Machine-learning estimates, not calculations

Task: estimate the ML-estimated HSE06 result for the nearest-neighbour configuration of Sn substituting for Ga and a single Y atom replacing Ga in wurtzite GaN.
Answer: pair binding energy (Sn_Ga(+1) + Y_Ga(0) → Sn_Ga–Y_Ga(+1)) -0.03 eV

Q: What does surrogate HSE06 give for the Sr_In-V_In pair in zinc-blende InP [F-43m] (remark: shallow levels aren't counted)?
A: The -2/-3 ionization level above the VBM is 1.11 eV.

Q: What does ML-estimated HSE06 give for Ga migration by the interstitial mechanism in C [Fd-3m] (diamond-cubic, charge +3)?
A: The kinetic barrier to long-range diffusion is 2.39 eV.

Task: estimate the surrogate HSE06 result for the Te_Sb-Co_i complex in zinc-blende GaSb.
Answer: binding energy evaluated at the conduction band's bottom 0 eV